| Compound | Space group | Method | Estimated band-gap energy [eV] |
|---|---|---|---|
| W3In2O12 | P2_13, no. 198 | ML-HSE06 hybrid DFT | 6.06 |
| Ag2BaGeS4 | I-42m, no. 121 | ML-G0W0 with spin-orbit coupling | 1.81 |
| WTa2Ba3O9 | P-3m1, no. 164 | ML-HSE06 hybrid DFT | 0.00 |
| CaBa2GeO | P4/mmm, no. 123 | ML-HSE06 hybrid DFT | 0.00 |
| GaBi8Ag7Cs16Cl48 | Fm-3m, no. 225 | ML-HSEsol | 2.03 |
| Nb2SSe3I4 | Pc, no. 7 | ML-G0W0 with spin-orbit coupling | 1.95 |
| NaLi7Zn4Se4S4 | P3m1 | ML-HSE06 hybrid DFT | 2.79 |
| CsGeAt3 | R3m | ML-HSE06 hybrid DFT | 0.83 |
| Tl2Br3 | C2/m | ML-HSE06 hybrid DFT | 2.02 |
| LuRbP2O7 | Fmm2, no. 42 | ML-HSE06 hybrid DFT | 6.90 |
| Tl3Cs4Br4Cl9 | P-1, no. 2 | ML-HSE06 hybrid DFT | 2.75 |
| SnUF6 | P2/c, no. 13 | ML-HSE06 hybrid DFT | 3.41 |